compound	method	remark	result
lanthanum scandate (100)/Ba5Nb4O15 (0001) interface	ML-r2SCAN+rVV10	this method failed a lab check	work of separation (WoS) 0.93 J/m2
iridium (111) on a BaO-terminated barium stannate (001) substrate	ML-r2SCAN+rVV10 with HSE06 band edges	-	electron barrier height 0.33 eV